Calculated results with some random noise added

crystal	symmetry	case	method	remark	result
monoclinic HfO2	-	Li atom at an interstitial site beside Si on the Hf site	approximate HSE06	-	+1/-1 level below the conduction band minimum 0.83 eV
4H-SiC	-	B in place of one C atom paired with a C interstitial	approximate HSE06	B_C–C_i(+3) has rearranged away from the named sites; B_C–C_i(+2) has rearranged away from the named sites	transition level above valence band (+3/+2) 1.15 eV
β-Ga2O3	C2/m	nearest-neighbor pair of Li at a Ga site and a Ca_Ga substitution	approximate HSE06	the host may rearrange around Ca_Ga–Li_Ga(+1)	association energy for Ca_Ga(0) + Li_Ga(+1) → Ca_Ga–Li_Ga(+1) 1.49 eV